To the reader: each result here is what a machine-learned model estimates the named functional would give, not a calculation or measurement. Some random noise has been added.

System: the interface between Bi(0001) and NbO(110) containing nitrogen at 1.58 monolayer coverage (remark: not checked against measurements); functional: ML-predicted DFT (r2SCAN); relaxed separation work: 0.2 J/m^2.
The ML-predicted r²SCAN+rVV10 value of the work of separation (relaxed, with the impurity staying on whichever surface gives the lower energy) for the Ir(001)-on-baddeleyite-type ZrO₂(1̄11) interface carrying a sheet density of 6.8e14 oxygen atoms per cm² (remark: this method failed a lab check: a work of adhesion's change between two substrates) is 1.1 J/m^2.
ML-predicted r²SCAN+rVV10 puts the separation energy per unit area (after relaxation, impurity kept on the side that minimizes the energy) for Ni(111) on Ta-terminated tungsten carbide-type TaN(0001) with 3.0e14 aluminum atoms per square centimetre trapped beneath the film (remark: this method has passed no lab check, and failed one on pairs that react) at 5.3 J/m^2.
The ML-predicted DFT (r2SCAN) prediction for the interface segregation energy (lowest-energy interface site minus semiconductor bulk site) of the Y₃Ge₅/Si(111) interface with the Zn_i defect (remark: an idealized interface) is -1.0 eV.
Next is a niobium–titanium defect pair (Nb(i)–Ti(i)) in ceria (CeO2), where ML-predicted hybrid DFT (HSE06) puts the pair binding energy (neutral pair from neutral constituents, positive = bound) at 0.82 eV.
Estimated work of separation after relaxation for an overlayer of Ag(111) on ZrO2-terminated BaZrO₃(001) with 4.5e14 atoms/cm² of carbon at the buried interface (remark: this method failed a lab check: a work of adhesion's change between two substrates) (ML-predicted r²SCAN+rVV10): 0.7 J/m^2.
What does ML-predicted hybrid DFT (HSE06) give for the binding energy (positive if they attract) (between neutral defects) of the complex formed by a carbon vacancy and silicon-site tungsten in 4H-SiC? 3.5 eV.
In the case of substitutional Sc on the Si site neighboring substitutional Li on the Si site in zinc-blende SiGe (ordered mixed crystal), the association energy (positive means attraction) for neutral pair from neutral constituents from ML-predicted hybrid DFT (HSE06) is 2.33 eV.
Density functional theory with ML-predicted DFT (r2SCAN) puts the dopant segregation energy for an interstitial hydrogen atom at the TiSi (FeB type)/SiGe(001) interface (remark: an idealized interface) at about -1.21 eV.
